Task: estimate the ML-DFT (r2SCAN) result for Sr<sub>2</sub>GdTaO<sub>6</sub> (strontium gadolinium tantalate) (space group I4/m).
Answer: CBM effective mass 0.8 m0

Q: What does ML-r2SCAN+rVV10 give for Cl2 H8 Mn1 N4 Pb12 (space group P2<sub>1</sub>/c)?
A: The CBM effective mass is 0.4 m0.

Task: estimate the ML-DFT (r2SCAN) result for Gd2 I1 Lu1 O4 (space group P4/mmm).
Answer: CBM effective mass 2.2 m0

Task: estimate the ML-r2SCAN+rVV10 result for Br4 F2 Ir1 Rb2 (space group I4/mmm).
Answer: CBM effective mass 12 m0

Task: estimate the ML-DFT (r2SCAN) result for Cu6 O20 Ta3 Tl2 V1 (space group P1).
Answer: CBM effective mass 2.2 m0

Task: estimate the ML-r2SCAN+U+rVV10 result for Ba1 F6 Mg1 V1 (space group P-31m).
Answer: CBM effective mass 0.6 m0

Task: estimate the ML-r2SCAN+rVV10 result for C12H12I2CdN2 (space group C2/c).
Answer: CBM effective mass 5 m0

Q: What does ML-r2SCAN+U give for F6 Mg1 Re1 (space group R-3)?
A: The CBM effective mass is 20 m0.

Task: estimate the ML-r2SCAN+rVV10 result for Se2H10Br2P4OCo2 (space group Cm).
Answer: CBM effective mass 3 m0

Task: estimate the ML-r2SCAN+rVV10 result for Ru2Te3Se (space group P3m1).
Answer: CBM effective mass 0.7 m0

Q: What does ML-r2SCAN+rVV10 give for Er2 S3 Sc2 Se3 (space group I4<sub>1</sub>/a)?
A: The CBM effective mass is 0.9 m0.

Task: estimate the ML-DFT (r2SCAN) result for Ba2CaMgNb2O9 (space group Cmmm).
Answer: CBM effective mass 0.8 m0